| Formula | Symmetry | System | Method | Remark | Result |
|---|---|---|---|---|---|
| Ca2SiO4 (100) (Pnma) deposited on CuGaO2 (01-12) (R-3m) | - | - | ML-r2SCAN+rVV10 | this method failed a lab check | work of separation 0.95 J m-2 |
| PaTi6Si3 | C2/m | - | ML-r2SCAN meta-GGA | - | predicted E_g 0.00 eV |
| GaPt5 | P-3m1 | (10-13) surface | ML-r2SCAN meta-GGA | - | work function φ 5.36 eV |
| BaCaHgAs2 | Cmc21 | - | ML-r2SCAN+rVV10 | - | electron effective mass m* 0.137 mₑ |
| ZrTiS4 bilayer | - | - | ML-r2SCAN+rVV10 | this method failed a lab check | work of separation 0.296 J m-2 |
| iridium (Ir) | Im-3m | dilute Sr impurity | ML-r2SCAN meta-GGA | - | solution energy relative to the elemental solute 3.49 eV |
| yttrium hexaboride (YB6) | Pm-3m | - | ML-r2SCAN meta-GGA | - | electrical resistivity at 300 K 11.3 μΩ·cm |
| FeLu2O4 | C2/m | Lu–Fe antisite pair, charge: 0 | ML-r2SCAN meta-GGA | - | swap energy ΔE_swap for two nearby atoms 1.27 eV |
| CuCr2F8 | P21/c | Cr and Cu on each other's sites, charge: 0 | ML-r2SCAN meta-GGA | - | swap energy ΔE_swap for two nearby atoms 1.53 eV |
| Na0.5K0.5TaO3/Ba0.5Ca0.5Sn0.25Ge0.75O3 heterojunction, coherently strained to (001)-oriented SrTiO3 | - | - | an ML model of a dielectric-dependent hybrid+SOC | this method failed a lab check | E_v(K0.5Na0.5TaO3) - E_v(Ba0.5Ca0.5Sn0.25Ge0.75O3) -0.16 eV |
| U2AgAsTe5 | Pnma | - | ML-r2SCAN meta-GGA | without LO-TO splitting | maximum zone-center phonon frequency (no LO-TO splitting) 188 cm^-1 |
| Ti6N | P-31m | - | ML-r2SCAN meta-GGA | without LO-TO splitting | maximum zone-center phonon frequency (no LO-TO splitting) 597 cm^-1 |
| CaY2S4 | Pnma | terbium atom occupying a calcium lattice site, under the most favorable growth conditions for the defect | ML-r2SCAN with HSE06 band edges | further charges may be stable | E_form (E_F at midgap) -1.13 eV |
| CoWMo | I4mm | - | ML-r2SCAN meta-GGA | - | ω_p 4.87 eV |
| CaBi2O6 | P4122 | - | ML-r2SCAN meta-GGA | - | electronic dielectric constant 5.12 |
| PbZrO4 | Pc | - | ML-r2SCAN meta-GGA | without LO-TO splitting | maximum zone-center phonon frequency (no LO-TO splitting) 697 cm^-1 |